| Formula | Space group | Case | Functional | Remark | Result |
|---|---|---|---|---|---|
| Al2SiTe | I-42d | neutral Te vacancy defect (v(Te)), μ_Te at the Te-rich limit | ML-r²SCAN | - | defect formation energy 3.88 eV |
| film of BaMgF4(010) on ZrS3(001) | - | - | ML-r²SCAN+rVV10 with HSE06 band edges | - | valence offset (film less substrate) -3.34 eV |
| Mg6Ti5Ga3Cu2 | C2/m | - | ML-r²SCAN | - | plasma frequency 2.05 eV |
| C13H11ClF3NO2 | P-1 | - | ML-HSE06 | - | estimated band gap 4.11 eV |
| non-crystalline Si15.7Y12.1Mg11.4O60.9 | - | - | ML-HSE06 | a learned potential made the glass | estimated gap with tail states 5.51 eV |
| LaZn(100) on top of NdBO3(100), fit 2 | - | - | ML-r²SCAN+rVV10 | this method failed a lab check | work of separation 1.27 J/m² |
| film of hexagonal BN(0001) on ZnSb2O6(101) | - | - | ML-r²SCAN+rVV10 with HSE06 band edges | - | valence offset (film less substrate) 1.94 eV |
| MnTaNb2S6 | P1 | - | ML-HSE06 | - | estimated band gap 0.00 eV |
| non-crystalline GaSbS (atomic ratio Ga:Sb:S = 17:20:63) | - | - | ML-r²SCAN+D3 | a learned potential made the glass | formation energy -0.39 eV/atom |
| ordered GeSe0.25S0.75 | R-3m | (01-18)-oriented surface | ML-r²SCAN+rVV10 | - | ionization energy 4.77 eV |
| La3Ni13B2 | P6/mmm | - | ML-r²SCAN | - | plasma frequency 2.59 eV |
| KMg2InO4 | P63/mmc | - | ML-r²SCAN+rVV10 | - | mean electron mass 0.39 m_e |
| PdPt3In2Te6 | P-3m1 | (02-21)-oriented surface | ML-r²SCAN+rVV10 | - | surface energy 0.65 J/m2 |
| Ag6SiS5 | C2/m | (131) surface | ML-RPBE | - | adsorption energy of H by RPBE 0.52 eV |
| La3AlO6 | C2/m | - | ML-DD-r²SCANH with spin-orbit coupling | - | estimated band gap 6.39 eV |
| Ca3Cu2Bi2 | Cmmm | - | ML-HSE06 | - | estimated band gap 0.00 eV |
| Y2SnSe | R-3m | (10-14) surface | ML-r²SCAN+rVV10 | - | surface energy 0.74 J/m2 |
| elemental ruthenium (Ru) | P63/mmc | dilute Zn dopant | ML-r²SCAN | - | heat of solution from its element 0.47 eV |
| CaTe2 | P63mc | (21-30)-oriented surface, from the bulk band edges | ML-HSE06 | - | ionization energy 4.92 eV |
| RbMg(NH)(NH2) | Pnma | - | ML-r²SCAN+rVV10 | - | hole mass 1.96 m_e |
| HfSiO4(110) on top of BaMoO4(001) | - | - | ML-r²SCAN+rVV10 | this method failed a lab check | work of separation 1.02 J/m² |
| BiOBr monolayer on an In(101) electrode | - | - | ML-r²SCAN+rVV10 | - | unrelaxed work of separation 0.31 J/m² |
| CaY2HfSe6 | C2 | - | ML-r²SCAN and PBEsol+U | - | static permittivity 16.7 |
| Li7BiSe2 | Immm | - | ML-HSE06 | - | estimated band gap 1.59 eV |